Estimates, from a fitted model

Columns: ML-estimated formation enthalpy [eV/atom]; ML-estimated atomic volume Ω [Å³/atom]
S2Se2Th2Tl: -1.82, 26.3
PuPt [Pnma]: -1.01, 22.1
F19Pa3Zr: -3.89, 15.13
NiTh2: -0.32, 25.1
Y2.7Th0.3Fe5O12 [No. 230]: -2.60, 11.99
O3PuSr: -3.45, 15.48
Br6Cs2Pu: -1.96, 37.4
Np5Sn3: -0.42, 26.7